{"formula": "Bi(0001)/β-YF3-structured YF3(010) interface", "xc": "ML-r²SCAN+rVV10", "remark": "this method failed a lab check", "interfacial cleavage energy [J m⁻²]": 0.21}
{"formula": "ScMn18Nb4Zn", "sg": "C2/m, monoclinic", "xc": "ML-DFT (r2SCAN)", "bare plasma frequency ω_pl [eV]": 1.22}
{"formula": "amorphous Si0.7P0.3O2.15 on Ge", "xc": "ML-r²SCAN with hybrid band edges", "remark": "a learned potential made the glass; this method failed a lab check", "conduction-edge offset (insulator relative to the semiconductor) [eV]": 4.42}
{"formula": "MgZnSn3Rh", "sg": "Cmmm", "xc": "ML-DFT (r2SCAN)", "bulk modulus B [GPa]": 75}
{"formula": "AlN", "sg": "P4_2/mnm, tetragonal", "case": "Mg_{Al}", "xc": "ML-hybrid DFT (HSE06)", "remark": "further charges may be stable", "transition level ε(0/−1) measured from the VBM [eV]": 0.77}
{"formula": "Be8Cd8Sn16SbP31", "sg": "P1", "xc": "ML-r²SCAN+rVV10", "heat of formation [eV/atom]": -0.19}
{"formula": "amorphous Ge8C5Sb10Se77", "xc": "an ML model of a learned potential", "mass per unit volume [g/cm3]": 4.29}
{"formula": "RbHoCdTe3", "sg": "Cmcm, orthorhombic", "case": "Va_{Te}, at the allowed chemical potentials that minimize its formation energy", "xc": "ML-r²SCAN+rVV10 with HSE06 band edges", "remark": "further charges may be stable", "defect formation enthalpy with the Fermi energy at midgap [eV]": 1.46}
{"formula": "Zr3Sn7O20", "sg": "Cmmm, orthorhombic", "xc": "ML-DFT (r2SCAN)", "ε(0)": 14.6}
{"formula": "Pd5Pt6Cu", "sg": "Immm, orthorhombic", "xc": "ML-DFT (r2SCAN)", "heat of formation [eV/atom]": -0.05}
{"formula": "R-3m NaLuS2(0001) on F-43m GaP(111)B", "xc": "ML-r²SCAN+rVV10", "remark": "this method failed a lab check", "work of separation (WoS) [J m⁻²]": 0.85}
{"formula": "RhPO4(111) slab", "sg": "Cmcm, orthorhombic", "case": "from the bulk band edges", "xc": "ML-hybrid DFT (HSE06)", "ionization energy [eV]": 7.95}
{"formula": "a-Te-As-Ge-Ga (38 at.% As, 16 at.% Ge and 7 at.% Ga, balance Te)", "xc": "ML-r²SCAN+D3", "remark": "a learned potential made the glass", "predicted E_gap (excl. tail states) [eV]": 1.11}
{"formula": "Li2MnC2", "sg": "P-3m1", "case": "(10-10) surface", "xc": "an ML model of the study of adsorption in HSE06 (starting from r²SCAN+rVV10's structures)", "HSE06 adsorption energy of H [eV]": -0.29}
{"formula": "GaAs0.9375P0.0625/Al0.3125Ga0.6875As heterojunction on a (110) InP substrate", "xc": "ML-HSE06 with spin–orbit coupling", "remark": "this method failed a lab check", "valence-band offset (first layer minus the second layer) [eV]": 0.16}
{"formula": "a-Be0.7Y0.3O1.15/Ge", "xc": "ML-r²SCAN with hybrid band edges", "remark": "a learned potential made the glass; this method failed a lab check", "conduction-edge offset (insulator relative to the semiconductor) [eV]": 3.37}
{"formula": "ScMo10O15F9", "sg": "C2/m, monoclinic", "xc": "ML-r²SCAN+U", "bulk modulus B [GPa]": 122}
{"formula": "Tb4ScMg15", "sg": "R-3m, rhombohedral", "xc": "ML-DFT (r2SCAN)", "shear modulus μ [GPa]": 23.2}
{"formula": "Nd3Gd3Nb2O14", "sg": "C2221", "xc": "ML-hybrid DFT (HSE06)", "high-frequency dielectric constant ε_∞": 4.28}
{"formula": "Sr2Cd(GaO3)2(11-2) slab", "sg": "C2/m, monoclinic", "case": "from the bulk band edges", "xc": "ML-hybrid DFT (HSE06)", "ionization energy [eV]": 6.04}
{"formula": "AlSi2Pt", "sg": "P-3m1, trigonal", "case": "Va_{Pt}^×, Pt-rich regime", "xc": "ML-hybrid DFT (HSE06)", "formation energy [eV]": 3.41}
{"formula": "a-Se-Ge-Al-S (25 at.% Ge, 9 at.% Al and 7 at.% S, balance Se)", "xc": "ML-r²SCAN with HSE06's shift", "remark": "a learned potential made the glass; this method failed a lab check", "predicted Tauc optical gap [eV]": 1.69}
{"formula": "Ba2GaNbO6", "sg": "P-1, triclinic", "xc": "ML-DFT (r2SCAN)", "high-frequency dielectric constant ε_∞": 4.71}
{"formula": "R-3m CaCN2(01-12) on P42/mnm TiO2(100)", "xc": "ML-r²SCAN+rVV10 with HSE06 band edges", "valence-band offset (film minus the substrate) [eV]": 1.54}